Estimates for ideal, clean interfaces

formula & method & remark & work of separation [J/m²] \\
\hline
orthorhombic Pd$_{3}$B (001) on a trigonal silica (10-10) substrate & estimated r2SCAN+rVV10 & this method failed a lab check: work of separation & 1.85 \\
Pa-3 PdAs2(100) on C2/m CuAl(001) & estimated r2SCAN+rVV10 & - & 1.9 \\
Pm-3m YZn(111) on P63/mmc ZrNi3(0001) & estimated r2SCAN+rVV10 & - & 3.64 \\
hexagonal LiPd (10-10) on a tetragonal manganese(II) fluoride (110) substrate & estimated r2SCAN+rVV10 & this method failed a lab check: work of separation & 1.33 \\